| Crystal | Symmetry | Theory | Formation energy per atom [eV/atom] |
|---|---|---|---|
| ZnY2(SO4)4·14H2O | P-1 | ML-r2SCAN+U+rVV10 | -1.49 |
| NaKMnI4 | I-4 | ML-r2SCAN+U+rVV10 | -1.19 |